Formula, Symmetry, Theory, Result
LaMg4Ag5, P-6m2, ML-r²SCAN, plasma frequency along the direction where it is highest 5.48 eV
VSnIrO7, P-43m, ML-r²SCAN, vibrational Helmholtz energy A_vib at 100 K 70.2 meV per atom